Estimates for ideal, clean interfaces

We ran estimated r2SCAN+rVV10 on PdTe2(0001) [P-3m1] with a Co2MnSn(111) [Fm-3m] overlayer and found that its interfacial work of separation is 2.6 J/m^2.
We ran estimated r2SCAN+rVV10 on Ni3S2(10-11) [R32] with a V(110) [Im-3m] overlayer and found that its interfacial work of separation is 4 J/m^2.
When Ca2SnO4(010) [Pbam] with a PbS(110) [Fm-3m] overlayer is calculated with estimated r2SCAN+rVV10, the interfacial work of separation is 1.3 J/m^2.
We ran estimated r2SCAN+rVV10 on NbIr3(111) [Pm-3m] with a Ru(0001) [P63/mmc] overlayer and found that its interfacial work of separation is 6.2 J/m^2.
We ran estimated r2SCAN+rVV10 on BaSnF6(11-20) [R-3] with a CuAl2(101) [I4/mcm] overlayer (remark: this method failed a lab check: work of separation) and found that its interfacial work of separation is 0.5 J/m^2.
When Ta(110) [Im-3m] with a HoHg(110) [Pm-3m] overlayer is calculated with estimated r2SCAN+rVV10, the interfacial work of separation is 3 J/m^2.
We ran estimated r2SCAN+rVV10 on LaNi2(100) [Fd-3m] with a Ra(100) [Im-3m] overlayer and found that its interfacial work of separation is 1.4 J/m^2.
When Fm-3m TaN(100) on P-6m2 NbN(10-10) is calculated with estimated r2SCAN+rVV10, the interfacial work of separation is 2.7 J/m^2.
We ran estimated r2SCAN+rVV10 on ZnGa2Se4(100) [I-4] with a LaAlO3(01-12) [R-3c] overlayer and found that its interfacial work of separation is 0.3 J/m^2.
When Fm-3m TiN(100) on P63/mmc Hf2S(10-12) is calculated with estimated r2SCAN+rVV10, the interfacial work of separation is 2.1 J/m^2.
We ran estimated r2SCAN+rVV10 on a Zn(0001)/rhombohedral perovskite-type LaAlO3(11−20) stack (remark: this method failed a lab check: a work of adhesion's change between two substrates) and found that its interfacial work of separation is 0.8 J/m^2.